Neural-network predictions for real and hypothetical materials (not calculations):

Q: What does ML-DFT-r2SCAN give for EuCd2P2 [P-3m1]?
A: The reflectivity for light of wavelength 633 nm is 32 %.

Q: What does ML-DFT-r2SCAN give for monoclinic Y6ZnAl5 [C2/m]?
A: The reflectivity for light of wavelength 633 nm is 61 %.

Task: estimate the ML-DFT-r2SCAN result for Y2Au3Ru4Fe [P-4m2].
Answer: reflectivity for light of wavelength 633 nm 61 %

Q: What does ML-DFT-r2SCAN give for orthorhombic Ca2Au3Al [Pmm2]?
A: The reflectivity for light of wavelength 633 nm is 60 %.

Task: estimate the ML-DFT-r2SCAN result for orthorhombic Y2In2ZnSn3 [Pmmm].
Answer: reflectivity for light of wavelength 633 nm 71 %

Q: What does ML-r2SCAN+rVV10 give for monoclinic Y6BiP2Se3 [C2/m]?
A: The reflectivity for light of wavelength 633 nm is 20 %.

Task: estimate the ML-DFT-r2SCAN result for orthorhombic MgGeIn2 [Cmcm].
Answer: reflectivity for light of wavelength 633 nm 75 %

Q: What does ML-DFT-r2SCAN give for LaPt2B2 [C2/c]?
A: The reflectivity for light of wavelength 633 nm is 47 %.